Estimates, from a fitted model

For each compound: ML-estimated band gap [electron volts]; ML-estimated thermal conductivity [W/(m K)]; ML-estimated volume per atom [Å³]
In0.15Al0.85As | 2.19, 13.7, 23.4
Li0.4Cu1.6ZnSnS4 | 1.58, 2.55, 20.1
Li2In2SiSe5.96As0.04 | 2.57, 1.57, 25.1
Si0.93In0.07 | 0.83, 18.0, 20.6
Zn0.41Cd2.59P2 | 0.79, 2.12, 22.2
PrAg5P2S9 | 2.38, 0.317, 21.5
ZnO0.86S0.14 | 2.89, 10.6, 13.03
trigonal SnBi4S7 (P-3m1, No. 164) | 0.76, 0.80, 25.3